Estimated by a model fitted to DFT

According to estimated r2SCAN+rVV10, a Ti3InN(100) (Pm-3m)/Pt(100) (Fm-3m) stack has an interface separation energy of 5.2 J/m^2. According to estimated r2SCAN+rVV10, Ta(110) deposited on InTaO4(010) (wolframite structure) (remark: this method failed a lab check: a work of adhesion's change between two substrates) has a work of interfacial separation per unit area of 3 J/m^2. According to estimated r2SCAN+rVV10, a Ti9Se2(100) (Pbam)/Ag(111) (Fm-3m) stack has an interface separation energy of 2.77 J/m^2. At the estimated r2SCAN+rVV10 level, a Nb3Al2C(100) (P4_132)/TiB2(10-12) (P6/mmm) stack shows an interface separation energy of 4.05 J/m^2. According to estimated r2SCAN+rVV10, P63/mmc Ta3AlC2(0001) on Fm-3m AgBr(111) (remark: this method failed a lab check: work of separation) has an interface separation energy of 1.81 J/m^2. At the estimated r2SCAN+rVV10 level, a Cs(111) (Im-3m)/PtSn2(111) (Fm-3m) stack shows an interface separation energy of 0.98 J/m^2. At the estimated r2SCAN+rVV10 level, a TiC(100) (Fm-3m)/TiIr3(100) (Pm-3m) stack shows an interface separation energy of 4.18 J/m^2. At the estimated r2SCAN+rVV10 level, a ThNi2(0001) (P6/mmm)/NbB(111) (Cmcm) stack shows an interface separation energy of 4.75 J/m^2. At the estimated r2SCAN+rVV10 level, a WC(11-20) (P-6m2)/LaTaO4(001) (P2_1/c) stack (remark: this method failed a lab check: work of separation) shows an interface separation energy of 1.7 J/m^2. According to estimated r2SCAN+rVV10, a Hf5Ge3(10-10) (P6_3/mcm)/NbN(100) (Fm-3m) stack has an interface separation energy of 3.36 J/m^2. According to estimated r2SCAN+rVV10, Nb(110) deposited on Sc2Si2O7(110) (thortveitite structure) (remark: this method failed a lab check: a work of adhesion's change between two substrates) has a work of interfacial separation per unit area of 1.52 J/m^2. At the estimated r2SCAN+rVV10 level, an Au(100) (Fm-3m)/ThRh3(110) (Pm-3m) stack shows an interface separation energy of 3.33 J/m^2. At the estimated r2SCAN+rVV10 level, Mo(110) deposited on O-terminated PtCoO2(0001) (delafossite structure) (remark: this method has passed no lab check, and failed one on pairs that react) shows a work of interfacial separation per unit area of 4.33 J/m^2. At the estimated r2SCAN+rVV10 level, a VIr3(110) (Pm-3m)/TiN(100) (Fm-3m) stack shows an interface separation energy of 2.98 J/m^2. At the estimated r2SCAN+rVV10 level, AgMg(110) on LaGaO3(100) (orthorhombic perovskite structure) (remark: this method failed a lab check: a work of adhesion's change between two substrates) shows a work of interfacial separation per unit area of 1.36 J/m^2. At the estimated r2SCAN+rVV10 level, Pm-3m MgPd(110) on P63/mmc WS2(0001) (remark: this method failed a lab check: work of separation) shows an interface separation energy of 0.77 J/m^2.